A fitted model's guesses for materials that may not exist (not first-principles results)

We ran ML-r2SCAN on BiTa₂C₃ [P3̄m1, No. 164] and found that its heat of formation is -0.20 eV/atom.
When Al₂HfS [P1̄, No. 2] is calculated with ML-r2SCAN, the heat of formation is -0.73 eV/atom.